# ML estimates for known or invented materials (not calculations)

Na₄SrP₂O₇F₂ in Imma by ML-DFT-HSE06 => high-frequency dielectric constant 2.22